# Machine-learning estimates for materials that may not exist

We ran ML-r2SCAN on BiGaO₃ [P4/mbm] and found that its predicted dE_g/d ln V is 0.11 eV. We ran ML-r2SCAN on NaBi₃O₆ [P2/m] and found that its predicted dE_g/d ln V is -1.67 eV. We ran ML-r2SCAN+rVV10 on K₂SI₆ [P4/mnc] and found that its predicted dE_g/d ln V is 1.27 eV. We ran ML-r2SCAN+U on Sr₃FeCrO₇ [I4mm] and found that its predicted dE_g/d ln V is 0.90 eV. We ran ML-r2SCAN on BaCaAs₂O₇ [P1̄] and found that its predicted dE_g/d ln V is -2.42 eV. When La₉Sc₇O₂₄ [P1̄] is calculated with ML-r2SCAN, the predicted dE_g/d ln V is -1.07 eV. We ran ML-r2SCAN on ordered K₂.₆₂₅Rb₀.₃₇₅TeAu [P1̄] and found that its predicted dE_g/d ln V is -0.91 eV. When K4NiF6 [R-3c] is calculated with ML-r2SCAN+U, the predicted dE_g/d ln V is -0.99 eV. When Be₂In₂O₇ [I4₁/amd] is calculated with ML-r2SCAN+U, the predicted dE_g/d ln V is -4.11 eV. We ran ML-r2SCAN+U on Be2ZnNiO4 [P2/m] and found that its predicted dE_g/d ln V is -2.98 eV. We ran ML-r2SCAN on ordered Hg₀.₅Cd₀.₅S [P4̄m2] and found that its predicted dE_g/d ln V is -1.94 eV. We ran ML-r2SCAN on ordered MgTe₀.₁₂₅Se₀.₈₇₅ [F4̄3m] and found that its predicted dE_g/d ln V is -4.03 eV. When Be₄Ti₃IrO₁₂ [P4/m] is calculated with ML-r2SCAN, the predicted dE_g/d ln V is 0.66 eV. When Ba₇SrZr₂O₁₇ [R3m] is calculated with ML-r2SCAN, the predicted dE_g/d ln V is -0.90 eV. When SrBi₆V₄O₂₀ [P1̄] is calculated with ML-r2SCAN, the predicted dE_g/d ln V is 1.90 eV. We ran ML-r2SCAN on TlNiAsO₄ [P2₁] and found that its predicted dE_g/d ln V is 1.74 eV. When AgCrW₂O₈ [P2/c] is calculated with ML-r2SCAN+U, the predicted dE_g/d ln V is 2.82 eV. We ran ML-r2SCAN+U on Fe3CrO8 [Cc] and found that its predicted dE_g/d ln V is 0.55 eV. We ran ML-r2SCAN+U on Sr₂MnWO₆ [P1̄] and found that its predicted dE_g/d ln V is 6.61 eV. When RbNa3Nd2F14 [P21/c] is calculated with ML-r2SCAN (remark: 4f levels left out), the predicted dE_g/d ln V is 0.26 eV. We ran ML-r2SCAN on Li₂HgSiO₄ [I4̄2m] and found that its predicted dE_g/d ln V is -2.39 eV. We ran ML-r2SCAN+rVV10 on PCl5 [Pbcm] and found that its predicted dE_g/d ln V is 0.39 eV. We ran ML-r2SCAN+rVV10 on Rb5Au3O2 [Pbam] and found that its predicted dE_g/d ln V is -0.71 eV. When Sr₃Mg₃ZrPt₃O₁₄ [P2₁/c] is calculated with ML-r2SCAN, the predicted dE_g/d ln V is -1.99 eV.